Learned estimates of DFT results (not simulated directly)

## NiSe2O7 [P21], (301) surface
ML-r2SCAN+U results
mean tensile surface stress (τ$_{11}$ + τ$_{22}$)/2: 0.3 N/m

## HfTa$_5$Mn$_6$ [Cmmm], (100) surface plane
ML-r2SCAN meta-GGA results
mean tensile surface stress (τ$_{11}$ + τ$_{22}$)/2: 2.7 N/m

## Nb2Ir [P-31m], (0001) surface
ML-r2SCAN meta-GGA results
mean tensile surface stress (τ$_{11}$ + τ$_{22}$)/2: 2.6 N/m

## Ta$_2$P [P4$_2$/mnm], (212) surface plane
ML-r2SCAN meta-GGA results
mean tensile surface stress (τ$_{11}$ + τ$_{22}$)/2: 2.6 N/m